| crystal | method | remark | work of separation [J m-2] |
|---|---|---|---|
| stack of two TiNbS₄ monolayers | ML-r²SCAN+rVV10 | this method failed a lab check | 0.349 |
| stack of two Zr₅P₂S₄ monolayers | ML-r²SCAN+rVV10 | this method failed a lab check | 0.374 |
| stack of two V₂NiSe₄ monolayers | ML-r²SCAN+rVV10 | this method failed a lab check | 0.375 |
| stack of two Ta₂S monolayers | ML-r²SCAN+rVV10 | this method failed a lab check | 0.622 |
| stack of two AgC₂S₂O₆F₆ monolayers | ML-r²SCAN+rVV10 | this method failed a lab check | 0.157 |
| bilayer Nb5P2Se4 | ML-r²SCAN+rVV10 | this method failed a lab check | 0.399 |
| bilayer YTe2Se | ML-r²SCAN+rVV10 | this method failed a lab check | 0.387 |
| stack of two CaTiBr₆ monolayers | ML-r²SCAN+rVV10 | this method failed a lab check | 0.209 |
| stack of two HfNBr monolayers | ML-r²SCAN+rVV10 | this method failed a lab check | 0.254 |
| stack of two WFeCl₅ monolayers | ML-r²SCAN+rVV10 | this method failed a lab check | 0.214 |
| bilayer CrTi2S7 | ML-r²SCAN+rVV10 | this method failed a lab check | 0.351 |
| bilayer TiGeTe3 | ML-r²SCAN+rVV10 | this method failed a lab check | 0.318 |
| stack of two BaSbSe₂F monolayers | ML-r²SCAN+rVV10 | this method failed a lab check | 0.332 |
| stack of two YCl₃ monolayers | ML-r²SCAN+rVV10 | this method failed a lab check | 0.149 |
| stack of two Mg₂Al₂Te₅ monolayers | ML-r²SCAN+rVV10 | this method failed a lab check | 0.227 |
| stack of two NiP₂ monolayers | ML-r²SCAN+rVV10 | this method failed a lab check | 0.447 |
| stack of two CoSe monolayers | ML-r²SCAN+rVV10 | this method failed a lab check | 0.380 |
| stack of two PtI₂ monolayers | ML-r²SCAN+rVV10 | this method failed a lab check | 0.313 |
| stack of two NiSeI monolayers | ML-r²SCAN+rVV10 | this method failed a lab check | 0.306 |
| bilayer AlGeTe3 | ML-r²SCAN+rVV10 | this method failed a lab check | 0.249 |
| bilayer CrGeSe3 | ML-r²SCAN+rVV10 | this method failed a lab check | 0.286 |
| bilayer Pb2Bi2O5 | ML-r²SCAN+rVV10 | this method failed a lab check | 0.373 |
| stack of two Li₂WS₄ monolayers | ML-r²SCAN+rVV10 | this method failed a lab check | 0.179 |
| bilayer ZrTeSe | ML-r²SCAN+rVV10 | this method failed a lab check | 0.295 |